Properties predicted by machine learning for possibly hypothetical materials (not first-principles results).

Formula  Space group  System  Theory  Result
Mg₂VGa₃N₆  Pmn2₁  -  ML-r²SCAN  estimated smallest direct band-gap energy Eg,dir 2.59 eV
LiCu2SbS4  I-42m  at 300 K  ML-r²SCAN  phonon frequency below which 90% of the heat is carried 70.2 cm^-1